At the ML-r2SCAN+rVV10 level, MnIn4Sb3 (space group #2) shows a predicted band gap of 0.00 eV.
At the ML-r2SCAN level, La2Th2As3 (space group #44) shows a predicted band gap of 0.00 eV.
At the ML-r2SCAN+rVV10 level, Sc3AsSe3 (space group Cc) shows a predicted band gap of 0.28 eV.
According to ML-r2SCAN, Na3Mn2US6 (space group #12) has a predicted band gap of 0.86 eV.
According to ML-PBEsol, La10In2Si4AgPt5 (space group #187) has a predicted band gap of 0.00 eV.
According to ML-r2SCAN+rVV10, V3Cr6Ge3SbTe21 (space group #82) has a predicted band gap of 0.00 eV.
According to ML-r2SCAN, YIrMg (space group P-62m) has a predicted band gap of 0.00 eV.
According to ML-r2SCAN+rVV10, Cs3Sc6O4N4 (space group P21/m) has a predicted band gap of 0.00 eV.
According to ML-r2SCAN, Mg3IrNi3 (space group C2/m) has a predicted band gap of 0.00 eV.
At the ML-r2SCAN level, Hf4RuCu (space group #123) shows a predicted band gap of 0.00 eV.
At the ML-r2SCAN+U level, HgUO3 (space group #221) shows a predicted band gap of 1.49 eV.
At the ML-r2SCAN level, Y3MgFe12Co32 (space group #156) shows a predicted band gap of 0.00 eV.
At the ML-r2SCAN level, HfCuSb (space group #139) shows a predicted band gap of 0.00 eV.
At the ML-r2SCAN level, V3Mg2Au (space group P-4m2) shows a predicted band gap of 0.00 eV.
At the ML-r2SCAN level, Li12La9VSi14 (space group Pc) shows a predicted band gap of 0.00 eV.
According to ML-r2SCAN, FeIr7 (space group #225) has a predicted band gap of 0.00 eV.